Estimates, from a fitted model

For each compound: ML-estimated band gap [eV]; ML-estimated static dielectric constant
PAg2Se4: 1.80 11
Na5LiGe2S7 [C2/c]: 3.19 9
SrCdSeS3O [Ama2]: 2.44 12
BaH2Cl2O9: 8.00 6.8
TmI2BiO8: 3.24 23
Pb0.25Sn0.75Se: 0.42 130
tristrontium dinitride: 0.99 17
Sr2V2Te2O11 [P2_1/m]: 3.08 12
KAs0.98Ta0.02O3: 4.55 7.0
Ca5BeTl3N7: 1.39 20
Bi2Te1.7S1.3: 0.21 90
Sr2SiS3.92O0.08: 3.79 11
Mg2Si0.9Sn0.1: 0.72 21
Li2CoSn2.5Ge0.5S8: 1.57 11
AgZn2InSe4: 1.42 10
B0.8Ga0.2As [F-43m]: 1.76 10